Surrogate-model predictions

cubic ScAuSn(110) on top of trigonal MgCl$_{2}$(0001)
functional: ML-r2SCAN+rVV10
work of interfacial separation: 0.26 J/m2

F-43m BAs(110) on Pnma Sr2Si(100)
functional: ML-r2SCAN+rVV10
work of interfacial separation: 0.94 J/m2

Ag(001) bonded to Ca-ended orthorhombic perovskite-type CaZrO$_{3}$(010)
functional: ML-r2SCAN+rVV10
remark: this method failed a lab check: a work of adhesion's change between two substrates
work of separation (WoS): 0.81 J/m2

Ta(110) bonded to TiAl-ended antiperovskite-type Ti$_{3}$AlC(111)
functional: ML-r2SCAN+rVV10
remark: this method has passed no lab check, and failed one on pairs that react
work of separation (WoS): 4.71 J/m2